# Properties predicted by machine learning for known or invented materials

Crystal; Space group; Theory; Efficiency of an ideal solar cell 0.5 μm thick by direct absorption [%]
NaBiF4 (sodium bismuth tetrafluoride); P4/mmm; ML-r2SCAN shifted to the HSE06 gap + SOC; 0.0